Estimates for ideal, clean interfaces

With ML-estimated r2SCAN+rVV10, we obtain for zircon-type TbAsO<sub>4</sub>(100)/monoclinic V<sub>2</sub>O<sub>5</sub>(001) a work of separation (WoS) of 0.58 J/m2.
With ML-estimated r2SCAN+rVV10, we obtain for orthorhombic Ta<sub>5</sub>B<sub>6</sub>(010)/rhombohedral RbLaSe<sub>2</sub>(10-14) (remark: this method failed a lab check: work of separation) a work of separation (WoS) of 1.13 J/m2.
With ML-estimated r2SCAN+rVV10, we obtain for cubic Ge(110)/cubic Pr<sub>2</sub>O<sub>3</sub>(110) a work of separation (WoS) of 1.53 J/m2.
Calculations on cubic BP(100)/cubic CeO<sub>2</sub>(111) with ML-estimated r2SCAN+rVV10 yield a work of separation (WoS) of 2.62 J/m2.
Calculations on trigonal PtSe<sub>2</sub>(0001)/monoclinic Ba<sub>2</sub>ZnO<sub>3</sub>(001) with ML-estimated r2SCAN+rVV10 (remark: this method failed a lab check: work of separation) yield a work of separation (WoS) of 0.46 J/m2.
With ML-estimated r2SCAN+rVV10, we obtain for tetragonal Pt<sub>3</sub>Ge(112)/rhombohedral ZnSnO<sub>3</sub>(11-20) (remark: this method failed a lab check: work of separation) a work of separation (WoS) of 1.89 J/m2.
Calculations on hexagonal TiB<sub>2</sub>(0001)/orthorhombic AlInN<sub>2</sub>(100) [wurtzite (11-20)] with ML-estimated r2SCAN+rVV10 (remark: this method failed a lab check: work of separation) yield a work of separation (WoS) of 4.11 J/m2.
With ML-estimated r2SCAN+rVV10, we obtain for cubic V<sub>3</sub>Sn(100)/TiSi<sub>2</sub>(111) [Fddd] a work of separation (WoS) of 3.62 J/m2.